Estimated by a model fitted to DFT

ML-r²SCAN+rVV10 run on film of Co2FeAl(111) on Fe2B(101) finished: work of separation = 4 J/m²
ML-r²SCAN+rVV10 run on P213 PdGa(110) on P63/mmc AgAlO2(10-10) (remark: this method failed a lab check: work of separation) finished: work of separation = 1.2 J/m²
ML-r²SCAN+rVV10 run on film of TiN(100) on RuAs2(101) (remark: this method failed a lab check: work of separation) finished: work of separation = 1.7 J/m²
ML-r²SCAN+rVV10 run on film of ErMg(111) on Li2Te(111) (remark: this method failed a lab check: work of separation) finished: work of separation = 0.9 J/m²
ML-r²SCAN+rVV10 run on film of CuGaS2(110) on Rb2PtS2(001) finished: work of separation = 0.4 J/m²
ML-r²SCAN+rVV10 run on I41/a BaMoO4(112) on Ibam Ba2ZnBi2(110) finished: work of separation = 0.4 J/m²
ML-r²SCAN+rVV10 run on film of LaSn3(100) on FePt(101) finished: work of separation = 2.7 J/m²
ML-r²SCAN+rVV10 run on Sc(0001)/CoSi2(111) (fluorite structure) interface (remark: this method has passed no lab check, and failed one on pairs that react) finished: work of separation = 3.9 J/m²
ML-r²SCAN+rVV10 run on film of AlPO4(10-10) on KErS2(10-14) finished: work of separation = 0.6 J/m²
ML-r²SCAN+rVV10 run on film of MgCu2(100) on Ti5Si4(001) finished: work of separation = 3.4 J/m²
ML-r²SCAN+rVV10 run on Pbcn W2C(101) on Im-3m Li(110) finished: work of separation = 2.7 J/m²
ML-r²SCAN+rVV10 run on film of ScAl3(110) on NbGe2(10-10) finished: work of separation = 3 J/m²
ML-r²SCAN+rVV10 run on R3m NiS(10-11) on I41/amd HfSiO4(110) (remark: this method failed a lab check: work of separation) finished: work of separation = 1 J/m²
ML-r²SCAN+rVV10 run on film of YZn(100) on NdTe(100) finished: work of separation = 1.4 J/m²
ML-r²SCAN+rVV10 run on film of MgB2(10-10) on Cu2O(111) (remark: this method failed a lab check: work of separation) finished: work of separation = 2.7 J/m²
ML-r²SCAN+rVV10 run on Pm-3m ScPd3(111) on Pm-3m SrHg(100) finished: work of separation = 2.2 J/m²